Surrogate-model predictions

## Rh(100) (Fm-3m)/Ir(111) (Fm-3m) stack
ML-estimated r²SCAN+rVV10 results
work of separation per unit area: 5.2 J/m^2

## P63/mmc Hf(0001) on I41/amd Sn(101)
ML-estimated r²SCAN+rVV10 results
work of separation per unit area: 3 J/m^2

## PbSe(100) (Fm-3m)/BaPbO3(001) (Imma) stack
ML-estimated r²SCAN+rVV10 results
work of separation per unit area: 1 J/m^2

## NbB(010) (Cmcm)/K(110) (Im-3m) stack
ML-estimated r²SCAN+rVV10 results
work of separation per unit area: 0.8 J/m^2